Machine-learning estimates, not calculations

film of cubic Cu3Au(100) on hexagonal TiSe(10-10) by ML-estimated r²SCAN+rVV10 → interfacial work of separation 1.72 J m⁻²
Os(0001)/CoSi(001) by ML-estimated r²SCAN+rVV10 (remark: this method has passed no lab check, and failed one on pairs that react) → interfacial work of separation 4.27 J m⁻²